Surrogate-model predictions for possibly hypothetical materials (not calculations)

We ran ML-HSE06+D3 on FrAs₄O₆Br (C2/m) and found that its predicted bandgap is 4.26 eV.
When a single B ↔ Si site swap in YSiBO₅ (P3₁) (charge: 0) is calculated with ML-r2SCAN, the E_f (close antisite pair) is 1.35 eV.
We ran an ML model of the study of adsorption in HSE06+D4 (starting from r2SCAN's structures) on the (100) face of BaTe₂ (barium ditelluride) (Pa3̄) and found that its E_ads of CO (HSE06+D4) is -0.32 eV.
When a-Ba₀.₆₃W₀.₂₅Si₀.₀₆P₀.₀₆O₁.₆₅ is calculated with ML-r2SCAN (remark: a learned potential made the glass), the DC dielectric constant is 12.2.